Surrogate-model predictions

β-Si3N4 (P63/m), Cr_i-H_i complex | ML-HSE06 (remark: shallow levels aren't counted) | +2/+1 thermodynamic level (from VBM): 1.73 eV